Rough figures, taken from calculations and perturbed at random

{"formula": "h-BN", "case": "Be substituting for B in the first coordination shell of an interstitial H atom", "xc": "approximate HSE06", "energy of the 0/-2 transition below the conduction band bottom [eV]": 1.33}
{"formula": "β-Si3N4", "sg": "P63/m", "case": "interstitial O paired with Mg substituting for Si at nearest-neighbour distance", "xc": "approximate HSE06", "remark": "Mg_Si–O_i(0) can rearrange into a lower defect; Mg_Si–O_i can rearrange into a lower defect", "E_B (neutral) [eV]": 1.02}